crystal	symmetry	system	functional	result
CaLaScPt	Pc, no. 7	-	ML-r2SCAN meta-GGA	reflectance (633 nm) 58.8 %
SrY4Zr5	P4/mmm, no. 123	-	ML-r2SCAN meta-GGA	sunlight absorbed by an opaque piece 40.9 %
Sc12Ta4Fe3Sb4	P4/nmm, no. 129	-	ML-r2SCAN meta-GGA	predicted band gap with spin-orbit coupling 0.00 eV
BaZn3Ge2	C2/m, no. 12	-	ML-r2SCAN meta-GGA	transverse sound speed 2.26 km/s
Sr2ZnPN	P21/m, no. 11	at T = 300 K	ML-r2SCAN+rVV10	tunnelling percent of conductivity 3.0
Y4RuF4	C2/c, no. 15	-	ML-r2SCAN+rVV10	hole mass (along c) 1.64 m_e
Rb2K5O2Cl3	I4/mmm, no. 139	-	ML-r2SCAN+rVV10 shifted to the HSE06 gap	predicted onset above band gap 0.176 eV
Fe6PtSb2	P-62m, no. 189	-	ML-r2SCAN meta-GGA	states at Fermi level with spin-orbit coupling 0.612 per eV per atom
KRb7In8Se16	Pm	at 300 K	ML-r2SCAN+rVV10	frequency below which heat is carried (50%) 20.4 cm-1
Sr7YAl8Ga8	P4/nmm, no. 129	-	ML-r2SCAN meta-GGA	colour CIELAB (L*) 80.4
Li4NiGeO6	C2, no. 5	-	ML-r2SCAN+U and HSE06	largest shear d 4.2 pC/N
ZrFeBi	Cmmm, no. 65	-	ML-r2SCAN meta-GGA	magnetic moment 0.001 μB per atom
NaZn2O2	I4/mmm, no. 139	V(O)^{0} center	ML-r2SCAN meta-GGA	change of the net moment by a vacancy 0.002 μB
ErCa3O2(SeO3)2F	Pmmn	at 300 K	ML-r2SCAN meta-GGA	median lifetime (heat carriers) 6.0 ps
Sc5TeCo6	Cmmm	-	ML-r2SCAN meta-GGA	elastic constant (C13) 62 GPa
Rh2Mn12P7	P-6, no. 174	-	ML-r2SCAN meta-GGA	resistivity times mean free path along worst axis 56 ×10⁻¹⁶ Ω m²